Surrogate-model predictions

2H-tungsten diselenide, Cu-N pair (Cu_i–N_i) by estimated HSE06 => binding energy (positive if they attract) (Fermi level at mid-gap) 0.73 eV
wurtzite GaN [P63mc], Li on Ga's site next to Ta on Ga's site by surrogate HSE06 => binding energy (positive if they attract) (between neutral defects) 5.93 eV
monoclinic HfZrO4 (HZO) [Pc], Ca-Si pair (Ca_Zr–Si_O), ordered arrangement of the alloy atoms by surrogate HSE06 => binding energy (positive if they attract) (Ca_Zr(-2) + Si_O(+2) → Ca_Zr–Si_O(0)) 1.3 eV
monoclinic hafnium oxide, O-Cu pair (O_Hf–Cu_i) by surrogate HSE06 => binding energy (positive if they attract) (O_Hf(-3) + Cu_i(+1) → O_Hf–Cu_i(-2)) 2.68 eV
wurtzite aluminum nitride [P63mc], Ag-Ge pair (Ag_Al–Ge_Al) by ML-HSE06 => binding energy (positive if they attract) (Ag_Al(-1) + Ge_Al(+1) → Ag_Al–Ge_Al(0)) 0.66 eV
rutile (titanium dioxide), Ga-Co pair (Ga_O–Co_i) by ML-predicted HSE06 => binding energy (positive if they attract) (Ga_O(+1) + Co_i(+1) → Ga_O–Co_i(+2)) 0.61 eV
4H-SiC [P63mc], Sn on C's site next to a vacancy of C by ML-predicted HSE06 => binding energy (positive if they attract) (Fermi level at the conduction band's bottom) 2.4 eV
bixbyite indium oxide, Sb-Na pair (Sb_In–Na_i) by ML-predicted HSE06 => binding energy (positive if they attract) (between neutral defects) -0.69 eV
CaF2 [Fm-3m], B on Ca's site next to interstitial H by surrogate HSE06 => binding energy (positive if they attract) (B_Ca(-1) + H_i(-1) → B_Ca–H_i(-2)) 1.5 eV
monoclinic zirconia, C-Hf pair (C_Zr–Hf_Zr) by surrogate HSE06 => binding energy (positive if they attract) (C_Zr(0) + Hf_Zr(0) → C_Zr–Hf_Zr(0)) 0.09 eV
hexagonal boron nitride, Hf-Sr pair (Hf_B–Sr_B) by ML-estimated HSE06 => binding energy (positive if they attract) (Hf_B(0) + Sr_B(-1) → Hf_B–Sr_B(-1)) 1.38 eV
α-quartz silica [P3221], C-Na pair (C_i–Na_i) by surrogate HSE06 => binding energy (positive if they attract) (C_i(0) + Na_i(+1) → C_i–Na_i(+1)) 0.48 eV
Cu2O [Pn-3m], B on Cu's site next to F on O's site by estimated HSE06 => binding energy (positive if they attract) (between neutral defects) 0.76 eV
A-lanthanum oxide, F-Ga pair (F_O–Ga_La) by ML-predicted HSE06 => binding energy (positive if they attract) (between neutral defects) 0.73 eV
cubic indium phosphide [F-43m], Ga-Mg pair (Ga_P–Mg_In) by surrogate HSE06 => binding energy (positive if they attract) (between neutral defects) 1.21 eV
alpha-alumina [R-3c], P-O pair (P_Al–O_i) by surrogate HSE06 => binding energy (positive if they attract) (P_Al(0) + O_i(-2) → P_Al–O_i(-2)) 1.5 eV
HfSiO4 [I41/amd], Mo on Si's site next to Sb on Hf's site by surrogate HSE06 => binding energy (positive if they attract) (between neutral defects) 0.88 eV
zinc-blende aluminum arsenide, K-Sc pair (K_Al–Sc_Al) by estimated HSE06 => binding energy (positive if they attract) (K_Al(0) + Sc_Al(0) → K_Al–Sc_Al(0)) 0.15 eV
zinc-blende gallium antimonide, In-Cu pair (In_Ga–Cu_i) by ML-estimated HSE06 => binding energy (positive if they attract) (In_Ga(0) + Cu_i(+1) → In_Ga–Cu_i(+1)) 0.04 eV
CuAu-I ordered As2GaIn [P-4m2], Cl-vacancy pair (Cl_As–V_Ga), ordered arrangement of the alloy atoms by ML-predicted HSE06 => binding energy (positive if they attract) (between neutral defects) 3.02 eV
c-silicon, Cr-Cr pair (Cr_i–Cr_i) by ML-estimated HSE06 => binding energy (positive if they attract) (between neutral defects) 0.98 eV
molybdenite (molybdenum disulfide) [P63/mmc], W-Zn pair (W_Mo–Zn_Mo) by ML-HSE06 => binding energy (positive if they attract) (W_Mo(0) + Zn_Mo(-1) → W_Mo–Zn_Mo(-1)) 0 eV
rhombohedral lanthanum aluminate [R-3c], P-Zr pair (P_O–Zr_Al) by estimated HSE06 => binding energy (positive if they attract) (Fermi level at mid-gap) 0.29 eV
monoclinic gallium oxide, Fe-Co pair (Fe_Ga–Co_i) by surrogate HSE06 => binding energy (positive if they attract) (Fe_Ga(0) + Co_i(+1) → Fe_Ga–Co_i(+1)) 0.18 eV
cubic cadmium telluride, interstitial H atom complexed with an interstitial vanadium atom by ML-HSE06 => binding energy (positive if they attract) (Fermi level at mid-gap) 0.06 eV
zinc-blende GaP [F-43m], Na on Ga's site next to Sb on Ga's site by estimated HSE06 => binding energy (positive if they attract) (Fermi level at mid-gap) 1.37 eV
zinc-blende gallium arsenide, Al-N pair (Al_Ga–N_As) by estimated HSE06 => binding energy (positive if they attract) (Al_Ga(0) + N_As(0) → Al_Ga–N_As(0)) 0.27 eV
hexagonal germanium dioxide, As-Zr pair (As_Ge–Zr_Ge) by ML-estimated HSE06 => binding energy (positive if they attract) (As_Ge(-1) + Zr_Ge(0) → As_Ge–Zr_Ge(-1)) 0.72 eV
cubic zinc selenide, Al-F pair (Al_Zn–F_i) by ML-estimated HSE06 => binding energy (positive if they attract) (Fermi level at the valence band's top) 0.26 eV
rutile SnO2 [P42/mnm], Sr on Sn's site next to Zr on Sn's site by estimated HSE06 => binding energy (positive if they attract) (Fermi level at the conduction band's bottom) 0.25 eV
cubic diamond (carbon), S-Fe pair (S_C–Fe_i) by estimated HSE06 => binding energy (positive if they attract) (S_C(0) + Fe_i(0) → S_C–Fe_i(0)) 2.54 eV
wurtzite ZnO [P63mc], Be on Zn's site next to Cu on Zn's site by surrogate HSE06 => binding energy (positive if they attract) (Be_Zn(0) + Cu_Zn(0) → Be_Zn–Cu_Zn(0)) 0.12 eV